Estimates for ideal, clean interfaces

Q: What does estimated r²SCAN+rVV10 give for LiTl(100) (Pm-3m)/TiO2(101) (I4_1/amd) (remark: this method failed a lab check: work of separation)?
A: The work of separation is 1.62 J/m^2.

Task: estimate the estimated r²SCAN+rVV10 result for TaRu(101) (P4/mmm)/Ga4GeO8(001) (C2/m) (remark: this method failed a lab check: work of separation).
Answer: work of separation 2.87 J/m^2